Estimates, from a fitted model

Columns: ML-estimated total thermal conductivity [W/m·K]; ML-estimated average atomic volume [Å³]; ML-estimated bulk modulus [GPa]; ML-estimated highest Raman-active frequency [cm⁻¹]; ML-estimated formation enthalpy [eV/atom]
SeC₆: 26 12.82 31.3 1923 0.31
DyAgTe₂: 0.9 29.1 45.0 156 -1.02
NaCd4Sb3: 1.0 28.3 33.5 155 -0.18
BaPr₃CBr₇: 0.57 30.8 29.3 415 -2.02
Cr3O8SbTl2: 2.3 13.67 96 725 -1.86
Ni₂O₀.₂₅N₀.₇₅: 17 9.72 202 651 -0.11
MgZrSe0.75S2.25: 2.0 21.8 59 369 -1.70
KYbCoS₃ (Cmcm): 1.6 23.0 36.4 366 -1.45